Estimates for ideal, clean interfaces

ML-estimated r2SCAN+rVV10 predicts that CoSi(100) [P2_13]/TmN(100) [Fm-3m] (remark: this method failed a lab check: work of separation) has a work per unit area to separate the interface into two free surfaces of 2 J/m^2.